# Learned estimates of DFT results for materials that may not exist (not calculations)

According to ML-DFT (r2SCAN), amorphous B–H (70 at.% B and 30 at.% H, ρ = 1.626 g/cm³) (remark: a learned potential made the glass) has an ε(0) of 7.8.
According to ML-r2SCAN with HSE06 band edges, the InAlP<sub>2</sub>(110)/HfRh<sub>3</sub> interface (remark: this method failed a lab check) has an n-SBH of 1.06 eV.
At the ML-r2SCAN+rVV10 level, Ba2MgSb2 (Cmc21) (remark: without LO-TO splitting) shows a highest optical phonon frequency at Γ of 226 cm-1.
According to ML-r2SCAN+rVV10 with HSE06 band edges, LiF(100) on BiScO<sub>3</sub>(010) has a valence band offset E<sub>v</sub>(LiF) − E<sub>v</sub>(BiScO<sub>3</sub>) of -3.05 eV.
At the ML-DFT (r2SCAN) level, Ta<sub>2</sub>AlCrO<sub>8</sub> (I-4m2, No. 119) shows a formation enthalpy of -2.96 eV per atom.
According to ML-r2SCAN with HSE06 band edges, N on O's site in GeO2 (P42/mnm) (remark: further charges may be stable) has a (0/-1) acceptor level above the valence band of 2.32 eV.
At the ML-r2SCAN+rVV10 with HSE06 band edges level, 1L PbI<sub>2</sub> on an Ag(110) electrode (remark: this method failed a lab check) shows an n-SBH of -0.26 eV.
At the ML-DFT (r2SCAN) level, NaNiGa<sub>2</sub> (Cmcm, No. 63) shows a plasma energy ħω_p of 5.19 eV.
According to ML-DFT (r2SCAN), the AuZnIn(021) surface (Cmcm, No. 63) has an E<sub>vac</sub> − E<sub>F</sub> of 4.17 eV.
According to ML-hybrid DFT (HSE06), the O self-interstitial (O<sub>i</sub>) in calcium orthostannate (Pbam, No. 55) (remark: further charges may be stable) has a (+1/0) donor level above the valence band of 0.97 eV.
According to ML-hybrid DFT (HSE06), LiCaI<sub>2</sub> (I-42d, No. 122) has a predicted band-gap energy of 2.24 eV.
According to ML-DFT (r2SCAN), Sc<sub>2</sub>HfAu<sub>4</sub>Al (R-3m, No. 166) has a plasma energy ħω_p of 4.18 eV.
At the ML-DD-r2SCANH with spin-orbit coupling level, Li<sub>2</sub>Ga<sub>2</sub>SiO<sub>6</sub> (Fdd2, No. 43) shows a predicted band-gap energy of 7.71 eV.
According to ML-DFT (r2SCAN), amorphous Co77B18Cr5 (remark: a learned potential made the glass) has an energy of formation ΔE<sub>f</sub> of 0.07 eV per atom.
At the ML-DFT (r2SCAN) level, Ni<sub>2</sub>GaSi<sub>3</sub> (P1, No. 1) shows a formation enthalpy of -0.32 eV per atom.
At the ML-DFT (LDA) level, In5O2 (C2/m) shows a G of 19.0 GPa.
At the ML-r2SCAN+rVV10 level, K2Sb2SeS3 (P1) shows an average electron effective mass of 0.59 m_e.
At the ML-r2SCAN+rVV10 level, the ordered Ga<sub>1.75</sub>Al<sub>0.25</sub>O<sub>3</sub>(0001) surface (R-3, No. 148) shows an E<sub>vac</sub> − E<sub>VBM</sub> of 6.96 eV.
According to ML-r2SCAN+rVV10 with HSE06 band edges, 1L ZrSe<sub>2</sub> on a HfN(100) electrode (remark: this method failed a lab check) has an n-SBH of 0.21 eV.
According to ML-DFT (r2SCAN), Gd<sub>5</sub>AlSi<sub>2</sub>O<sub>13</sub> (C2, No. 5) has a G of 64 GPa.
According to ML-DFT (r2SCAN), Sr4La7Mg7BrN15 (Cm) has a predicted band-gap energy of 0.00 eV.
At the ML-DFT (r2SCAN) level, hexagonal perovskite Ba<sub>3</sub>MgSb<sub>2</sub>O<sub>9</sub> shows a valence-band hole effective mass of 2.32 m_e.
At the ML-r2SCAN+rVV10 level, K<sub>2</sub>CdZrSe<sub>4</sub> (P2/m, No. 10) shows a valence-band hole effective mass of 0.64 m_e.
At the ML-DFT (r2SCAN) level, the KY<sub>2</sub>Ti<sub>3</sub>MnAl<sub>6</sub>O<sub>20</sub>(015) surface (Immm, No. 71) (from the bulk band edges) shows an E<sub>vac</sub> − E<sub>VBM</sub> of 5.53 eV.
At the ML-DFT (r2SCAN) level, SrMg<sub>3</sub>Be<sub>4</sub>Zn<sub>2</sub>Te<sub>10</sub> (P1, No. 1) shows an electronic part of the relative permittivity (ε<sub>el</sub>) of 6.35.
According to ML-DFT (r2SCAN), the BiIn<sub>3</sub>Te<sub>6</sub>(30-31) surface (P-31c, No. 163) has an E<sub>vac</sub> − E<sub>VBM</sub> of 5.42 eV.
At the ML-DFT (r2SCAN) level, amorphous Se89Sc11 oxide (remark: a learned potential made the glass) shows a predicted bandgap with tail states of 3.11 eV.
At the ML-r2SCAN with HSE06 band edges level, Co on Zn's site in MgZn3O4 (Cm) (remark: further charges may be stable) shows a (+1/0) donor level above the valence band of 1.37 eV.
At the ML-r2SCAN with HSE06 band edges level, Y on the Zr site (Y<sub>Zr</sub>) in alpha-zirconium tungstate (remark: further charges may be stable) shows a (0/-1) acceptor level above the valence band of 1.44 eV.
According to ML-DFT (r2SCAN), the interface between TiLa and a-HfO<sub>2</sub> (remark: a learned potential made the glass; this method failed a lab check) has a gate electrode EWF of 3.29 eV.
According to ML-r2SCAN with HSE06's shift, amorphous BaO-P<sub>2</sub>O<sub>5</sub>-Ta<sub>2</sub>O<sub>5</sub> (14.6 mol% P<sub>2</sub>O<sub>5</sub> and 12 mol% Ta<sub>2</sub>O<sub>5</sub>, balance BaO) (remark: a learned potential made the glass; this method failed a lab check) has a predicted optical gap E<sub>opt</sub> from Tauc extrapolation of 5.36 eV.
At the ML-DFT (r2SCAN) level, GeRuO<sub>3</sub> (R-3m, No. 166) shows a bulk elastic modulus of 101 GPa.